Estimated by a model fitted to DFT

monoclinic Ga2O3, Al atom occupying a Ga site paired with N substituting for O; surrogate HSE06; binding energy for Al_Ga(0) + N_O(+3) → Al_Ga–N_O(+3) -0.31 eV
h-BN (P63/mmc), Hf in place of one B atom next to O on the N site; estimated HSE06; defect-pair binding energy for Hf_B(-1) + O_N(-1) → Hf_B–O_N(-2) 2.87 eV
periclase (MgO), P_O-Cl_i pair; ML-estimated HSE06; complex binding energy with E_F at mid-gap 1.86 eV
bulk 2H-MoS2, Mg on Mo's site next to Se on S's site; estimated HSE06; binding energy associated with Mg_Mo(-1) + Se_S(0) → Mg_Mo–Se_S(-1) 0.18 eV
4H-SiC, nearest-neighbour pair of Sr at a site normally held by C and the Cl_C substitutional defect; ML-estimated HSE06; energy lowering upon pairing, Cl_C(+3) + Sr_C(+2) → Cl_C–Sr_C(+5) -1.1 eV
β-Si3N4, P_Si substitution next to an extra, interstitial K atom; ML-predicted HSE06; binding energy (Fermi level at the conduction band's bottom) 1.18 eV
alpha-Al2O3 (R-3c), Ag on Al's site next to interstitial O; surrogate HSE06; defect-pair binding energy for Ag_Al(-2) + O_i(0) → Ag_Al–O_i(-2) 0.46 eV
sphalerite-type CdTe, one Sn atom in place of a host Cd atom paired with one Cr atom in an interstitial position at nearest-neighbour distance; surrogate HSE06; binding energy (positive if they attract) (Sn_Cd(+2) + Cr_i(+1) → Sn_Cd–Cr_i(+3)) -0.49 eV
α-quartz SiO2 (P3221), complex of Ge on the Si sublattice and Fe occupying one Si site at nearest-neighbour separation; ML-predicted HSE06; Fermi-level-dependent binding energy at the conduction band's bottom -0.54 eV
silicon, N_i defect in the first coordination shell of substitutional B on the Si site; surrogate HSE06; fixed-charge binding energy (q = 0) 1.24 eV
rutile SnO2 (P42/mnm), B on Sn's site next to Cl on O's site; ML-predicted HSE06; binding energy (positive if they attract) (B_Sn(+1) + Cl_O(+2) → B_Sn–Cl_O(+3)) 1.61 eV
monoclinic ZrO2, Sn substituting for Zr adjacent to interstitial Cr; ML-HSE06; stabilization energy of the pair in Sn_Zr(-1) + Cr_i(0) → Sn_Zr–Cr_i(-1) 0.84 eV